Estimated by a model fitted to DFT

When N on O's site next to Na on Hf's site in polar orthorhombic HfO2 is calculated with surrogate HSE06 (remark: shallow levels aren't counted), the transition level above valence band (0/-1) is 2.48 eV.
We ran ML-predicted HSE06 on tellurium on the nitrogen site beside carbon at a nitrogen site in orthorhombic Si2N2O and found that its stabilization energy of the pair in C_N(0) + Te_N(+2) → C_N–Te_N(+2) is 0.91 eV.
We ran estimated HSE06 on a complex of a Mg atom occupying a C site and a Cl_i interstitial in diamond (C) (remark: shallow levels aren't counted) and found that its +1/0 charge-state transition energy above the VBM is 1.97 eV.
When a complex of the Ga_C substitutional defect and a vacant C site at nearest-neighbour separation in 4H-SiC [P63mc] is calculated with estimated HSE06 (remark: shallow levels aren't counted), the +2/+1 ionization level above the VBM is 0.47 eV.
When the Al-on-Zr substitution next to substitutional Si on the Zr site in m-ZrO2 is calculated with ML-predicted HSE06 (remark: shallow levels aren't counted), the depth of the +1/0 level below the CBM is 4.43 eV.
We ran ML-HSE06 on the Mg_Si-Mn_Si pair in β-Si3N4 (remark: shallow levels aren't counted) and found that its -2/-3 level relative to the VBM is 3.45 eV.
When the O interstitial adjacent to interstitial Be in wurtzite GaN is calculated with ML-estimated HSE06, the binding energy (positive if they attract) (Be_i(+2) + O_i(-2) → Be_i–O_i(0)) is 2.81 eV.
We ran ML-predicted HSE06 on C in place of one O atom paired with a N interstitial in corundum (Al2O3) and found that its E_B (neutral) is 2.72 eV.
We ran ML-HSE06 on Ga at a site normally held by Si directly beside P occupying one O site in alpha-quartz SiO2 [P3221] (remark: shallow levels aren't counted) and found that its transition level above valence band (0/-1) is 4.29 eV.
We ran ML-predicted HSE06 on the nearest-neighbour configuration of a single As atom replacing Al and Na substituting for Al in wurtzite AlN (remark: shallow levels aren't counted) and found that its ε(+2/+1) above the valence band maximum is 0.35 eV.
We ran ML-HSE06 on La at a site normally held by Ga and one Hf atom in place of a host Ga atom on neighbouring sites in zinc-blende GaAs and found that its binding energy (positive if they attract) (Hf_Ga(+1) + La_Ga(0) → Hf_Ga–La_Ga(+1)) is 0.05 eV.
We ran ML-estimated r2SCAN on La hopping via vacancies in Si [Fd-3m] (diamond-cubic, on Si's site, paired with a vacancy of Si, charge +1) and found that its kinetic barrier to long-range diffusion is 2.56 eV.